Estimates, from a fitted model

ML-estimated bandgap [eV]
ZnEuKO₃: 3.01
BaCe2PtO5: 2.41
Ni₂TiO₄: 2.76
In₁.₄Dy₀.₆Te₃: 0.73
Cu₇GeIO₅ (F-43m, cubic): 1.94
Al₄Rb₄C₁₉: 3.26
Sm₁.₉Bi₀.₁O₃: 4.46
FeCl₃O₉: 3.00
Lu₀.₅₆Nd₀.₄₄VO₄: 3.57
Cs₀.₉₉Rb₀.₀₁F: 9.89
Zn₀.₇₇Ni₀.₂₃O: 3.47
Ba₂P₀.₇₁Bi₁.₂₉Se₅ (P2₁, monoclinic): 1.28
In₃CsO₅: 2.90
La₂Nb₃Te₁₇Cu₆Ag₃: 0.64
Sn₂CuGa₄Zn₂Se₁₃: 1.60
LiCeP₃.₉₆As₀.₀₄O₁₂: 4.42
Tl₀.₈As₀.₂Cu₂S₂: 1.35
Sr₃SbP: 1.29
Rb₂SiAs₂: 1.57
AuCe2CuS4: 1.74
Li0.6InAg0.4O2: 2.81
EuCsSiS₂Se₂: 1.70
Cd2InCuS4: 1.59
Ge₂Bi₄P₂O₇: 1.74
Na₀.₈K₀.₂LaO₂: 5.15
BaPrCu₀.₈₅Ag₀.₁₅S₃: 2.18
Mg₀.₃Fe₀.₇O (Fm-3m, cubic): 2.00
Be₀.₂Ga₀.₈Sb₀.₈Te₀.₂: 1.07
Cs₂GeSb₂S₆: 2.25
Dy₂RbHO₃: 4.46
BiSeCl: 1.52
K₀.₈₅Rb₀.₁₅LaTe₂: 2.48